Surrogate-model predictions

ML-predicted r2SCAN+rVV10 gives Cu3TaSe4(100) [P-43m]/Pb2ZrTiO6(110) [I4mm] [perovskite (100)] a work of separation of 0.9 J/m2. ML-predicted r2SCAN+rVV10 gives I4/mmm VNi3(101) on P4/mmm MnPd(101) a work of separation of 4.33 J/m2. ML-predicted r2SCAN+rVV10 gives HfMo2(100) [Fd-3m]/NaF(100) [Fm-3m] (remark: this method failed a lab check: work of separation) a work of separation of 0.86 J/m2. ML-predicted r2SCAN+rVV10 gives MnGa(001) [P4/mmm]/TaB2(10-12) [P6/mmm] a work of separation of 4.46 J/m2. ML-predicted r2SCAN+rVV10 gives Hf3Ge(100) [P4_2/n]/Cr3C2(001) [Pnma] a work of separation of 4.43 J/m2. ML-predicted r2SCAN+rVV10 gives NbB2(0001) [P6/mmm]/HfGe2(010) [Cmcm] a work of separation of 4.52 J/m2. ML-predicted r2SCAN+rVV10 gives R-3m PdCoO2(0001) on I-42d ZnSnAs2(110) (remark: this method failed a lab check: work of separation) a work of separation of 3.08 J/m2. ML-predicted r2SCAN+rVV10 gives Cmcm ZrSi2(010) on Fm-3m TiN(100) a work of separation of 1.95 J/m2. ML-predicted r2SCAN+rVV10 predicts that Y4C5(110) [Pbam]/ZrPtGe(100) [Pnma] has a work of separation of 2.72 J/m2. ML-predicted r2SCAN+rVV10 gives Co2MnSi(110) [Fm-3m]/LaCuOS(102) [P4/nmm] (remark: this method failed a lab check: work of separation) a work of separation of 1.54 J/m2. ML-predicted r2SCAN+rVV10 predicts that Po(100) [Pm-3m]/InPS4(100) [I-4] (remark: this method failed a lab check: work of separation) has a work of separation of 0.25 J/m2. ML-predicted r2SCAN+rVV10 gives LaPd3(110) [Pm-3m]/NdPdBi(110) [F-43m] (remark: this method failed a lab check: work of separation) a work of separation of 2.42 J/m2.